Task: estimate the ML-DFT-r2SCAN result for Tl in Rh at 450 K.
Answer: free energy of segregation to grain boundaries -0.83 eV

Task: estimate the ML-r2SCAN+rVV10 result for melt-quenched amorphous AlWO<sub>x</sub>N<sub>y</sub> (Al:W = 76:24, O:N = 84:16) (remark: a learned potential made the glass).
Answer: formation energy -2.62 eV/atom